# Values estimated by a neural network for materials that may not exist

formula; symmetry; system; theory; ionization potential [eV]
(110)-oriented IrNaK2H6 surface; Fm-3m, No. 225; from the bulk band edges; ML-DFT-r2SCAN; 5.14
CaGe2Bi2O8; Pnma; (001) surface, from the bulk band edges; ML-DFT-r2SCAN; 6.12
(11-1)-oriented AgSeCN surface; C2/c, No. 15; from the bulk band edges; ML-DFT-HSE06; 6.08
(10-10)-oriented VTa2Ba3O9 surface; P-3m1, No. 164; from the bulk band edges; ML-DFT-r2SCAN; 2.75
C15H17NO2S; P-1; (11-2) surface, from the bulk band edges; ML-DFT-HSE06; 6.07
(100)-oriented orthorhombic MoRb2O4 surface; Pnma, No. 62; from the bulk band edges; ML-DFT-HSE06; 6.90
(010)-oriented PON surface; P21/c, No. 14; from the bulk band edges; ML-DFT-HSE06; 9.65
(010)-oriented NiSeO4 surface; P2/c, No. 13; from the bulk band edges; ML-DFT-HSE06; 8.77
(100)-oriented Sc2Si2O7 surface; C2/m, No. 12; from the bulk band edges; ML-DFT-r2SCAN; 8.25
(023)-oriented C22H44N2O4 surface; P-1, No. 2; from the bulk band edges; ML-DFT-HSE06; 5.94
(311)-oriented YbOF surface; Fddd, No. 70; from the bulk band edges; ML-DFT-r2SCAN; 6.16
(001)-oriented In2AgAsTe2 surface; P21, No. 4; from the bulk band edges; ML-r2SCAN+rVV10; 5.00